Estimates for ideal, clean interfaces

ML-r2SCAN+rVV10 gives the LaPd$_3$ (111) (Pm$\bar{3}$m)/RbErO$_2$ (0001) (R$\bar{3}$m) interface (remark: this method failed a lab check: work of separation) a work of separation of 0.44 J/m^2.
ML-r2SCAN+rVV10 predicts that Pd(111) on TiSi-ended Ti5Si3(0001) (Mn5Si3 structure) (remark: this method has passed no lab check, and failed one on pairs that react) has a work of separation of 4.61 J/m^2.
ML-r2SCAN+rVV10 gives the platinum (100) (Fm$\bar{3}$m)/ruthenium aluminide (110) (Pm$\bar{3}$m) interface a work of separation of 4.78 J/m^2.
ML-r2SCAN+rVV10 gives the interface between strontium (111) and rock salt-type vanadium nitride (001) (remark: this method has passed no lab check, and failed one on pairs that react) a work of separation of 1.32 J/m^2.
ML-r2SCAN+rVV10 gives the zirconium carbide (100) (Fm$\bar{3}$m)/lanthanum (0001) (P6$_3$/mmc) interface a work of separation of 2.22 J/m^2.
ML-r2SCAN+rVV10 predicts that the barium hexafluoronickelate(IV) (11$\bar{2}$0) (R$\bar{3}$m)/K$_2$PtS$_2$ (011) (Immm) interface has a work of separation of 1.01 J/m^2.
ML-r2SCAN+rVV10 predicts that the HoRh (110) (Pm$\bar{3}$m)/MgSe$_2$ (110) (Pa$\bar{3}$) interface (remark: this method failed a lab check: work of separation) has a work of separation of 2.46 J/m^2.
ML-r2SCAN+rVV10 predicts that F-43m ZnTe(100) on Fddd Sc2S3(001) has a work of separation of 0.53 J/m^2.
ML-r2SCAN+rVV10 predicts that the TbMg (110) (Pm$\bar{3}$m)/PdCoO$_2$ (0001) (R$\bar{3}$m) interface has a work of separation of 5.62 J/m^2.
ML-r2SCAN+rVV10 gives the LaPt$_2$ (110) (Fd$\bar{3}$m)/CoPt (001) (P4/mmm) interface a work of separation of 3.61 J/m^2.
ML-r2SCAN+rVV10 predicts that the ThRh$_3$ (110) (Pm$\bar{3}$m)/sodium chloride (100) (Fm$\bar{3}$m) interface (remark: this method failed a lab check: work of separation) has a work of separation of 0.82 J/m^2.
ML-r2SCAN+rVV10 predicts that the BaAgP (11$\bar{2}$0) (P6$_3$/mmc)/lithium antimonide (111) (Fm$\bar{3}$m) interface has a work of separation of 0.93 J/m^2.
ML-r2SCAN+rVV10 gives the Pt$_2$Ge$_3$ (100) (Pnma)/barium ditelluride (100) (I4/mcm) interface (remark: this method failed a lab check: work of separation) a work of separation of 1.22 J/m^2.
ML-r2SCAN+rVV10 predicts that the praseodymium hexaboride (111) (Pm$\bar{3}$m)/silver (111) (Fm$\bar{3}$m) interface has a work of separation of 1.59 J/m^2.
ML-r2SCAN+rVV10 predicts that the YGe (111) (Cmcm)/lanthanum bismuthide (100) (Fm$\bar{3}$m) interface has a work of separation of 1.27 J/m^2.
ML-r2SCAN+rVV10 gives the silver gallium selenide (110) (I$\bar{4}$2d)/NaMgAs (101) (P4/nmm) interface a work of separation of 0.56 J/m^2.
ML-r2SCAN+rVV10 gives the silver (110) (Fm$\bar{3}$m)/Sc$_4$C$_3$ (110) (I$\bar{4}$3d) interface (remark: this method failed a lab check: work of separation) a work of separation of 1.79 J/m^2.
ML-r2SCAN+rVV10 predicts that the cesium lead fluoride (100) (Pm$\bar{3}$m)/strontium peroxide (001) (I4/mmm) interface has a work of separation of 0.55 J/m^2.
ML-r2SCAN+rVV10 gives the Nb$_5$Te$_4$ (100) (I4/m)/HfMo$_2$ (110) (Fd$\bar{3}$m) interface a work of separation of 2.09 J/m^2.
ML-r2SCAN+rVV10 predicts that the dizirconium silicide (001) (I4/mcm)/barium sulfide (100) (Fm$\bar{3}$m) interface (remark: this method failed a lab check: work of separation) has a work of separation of 1.26 J/m^2.
ML-r2SCAN+rVV10 gives the tantalum pentoxide (110) (C2/c)/barium oxide (100) (Fm$\bar{3}$m) interface a work of separation of 1.61 J/m^2.
ML-r2SCAN+rVV10 predicts that the tungsten (110) (Im$\bar{3}$m)/Cu$_3$Au (111) (Pm$\bar{3}$m) interface has a work of separation of 4 J/m^2.
ML-r2SCAN+rVV10 gives the YCu$_5$ (0001) (P6/mmm)/SrPd$_2$ (111) (Fd$\bar{3}$m) interface a work of separation of 2.35 J/m^2.
ML-r2SCAN+rVV10 gives the indium (101) (I4/mmm)/boron arsenide (111)A (F$\bar{4}$3m) interface (remark: this method failed a lab check: work of separation) a work of separation of 1.56 J/m^2.